# ML estimates for known or invented materials

Calculations on amorphous SiO₂-Al₂O₃-TiO₂ (molar ratio 83.4:7:9.6) with ML-HSE06 (remark: a learned potential made the glass) yield an estimated gap with tail states of 4.81 eV. With ML-r2SCAN+D3, we obtain for amorphous As28Sb22Ge21Te14S15 (remark: a learned potential made the glass) an estimated gap without tail states of 1.13 eV. With ML-HSE06, we obtain for amorphous As22Si14S64 (remark: a learned potential made the glass) an estimated gap without tail states of 3.12 eV. Calculations on amorphous Ge12Ga6Se63S19 with ML-r2SCAN+D3 (remark: a learned potential made the glass) yield an estimated gap without tail states of 1.65 eV. Calculations on a-Al₀.₄₂Mg₀.₂₉Sc₀.₂₉O₁.₃₅₅ with ML-r2SCAN (remark: a learned potential made the glass) yield an estimated gap with tail states of 4.00 eV. Calculations on a-Si₀.₅₆La₀.₂₅Ta₀.₁₉O₁.₉₇ with ML-HSE06 (remark: a learned potential made the glass) yield an estimated gap with tail states of 5.42 eV. Calculations on amorphous Si57Y25La18 oxynitride with 9% N with ML-HSE06 (remark: a learned potential made the glass) yield an estimated gap with tail states of 5.02 eV. With ML-r2SCAN+D3, we obtain for a-Ge₀.₃₉As₀.₃Se₀.₃₁ (remark: a learned potential made the glass) an estimated gap without tail states of 1.30 eV.